ML-r2SCAN+rVV10 with HSE06 band edges gives Ni(111)/NaCl(001) (rock salt type) an n-type Schottky barrier height of 2.73 eV. ML-DFT-HSE06 gives a (010)-oriented surface of Cu2SiS3 [Cc] (from the bulk band edges) an ionization potential (IP) of 5.94 eV.